# Estimates from a network trained on simulations for materials that may not exist (not simulated directly)

Ag2SiS3 (space group Cmc2_1)
functional: ML-DFT-r2SCAN
mean electron mass: 0.24 m_e

AgCuI2 (space group Ibam)
functional: ML-HSEsol
static permittivity: 7